Machine-learned estimates follow: all values approximate what the named method would give, and none is a calculation or measurement. Some random noise has been added.

With the estimated r2SCAN functional, the work of adhesion (energy per area to part the interface into relaxed surfaces, leaving the impurity where the energy is lower) for the Sb(0001)/Ta-ended ε-Fe2N-type Ta2N(0001) interface after the addition of Mn at a dose of 6.2e14 cm^-2 (remark: not checked against measurements) works out to about 3.0 J/m².
The relaxed work of separation that estimated r2SCAN assigns to the Sb(0001)/LaGaO3(120) (orthorhombic perovskite structure) interface with 12.2 atoms of Cl per square nanometre (remark: not checked against measurements) is 0.4 J/m2.
What does estimated r2SCAN+rVV10 give for the work of separation of the interface between K(110) and LaAlO3(11-20) (rhombohedral perovskite structure) containing Mg at 4.9 atoms per nm² (remark: this method failed a lab check: a work of adhesion's change between two substrates)? 0.59 J/m2.
If you need the relaxed separation work (lower of the values for leaving the impurity on the film or on the substrate) for the Au(001)/rock salt-type VN(110) stack with 7.0 atoms of B per square nanometre between the layers (remark: not checked against measurements), estimated r2SCAN gives 1.8 J/m².
In this work, the interfacial work of separation (both surfaces relaxed, impurity retained by the one that binds it more strongly) for Mo(110) bonded to TaN-ended Ta2N(11-21) (ε-Fe2N structure) with B at 0.50 monolayer coverage in between (remark: this method has passed no lab check, and failed one on pairs that react) at the estimated r2SCAN+rVV10 level is about 4.9 J/m².
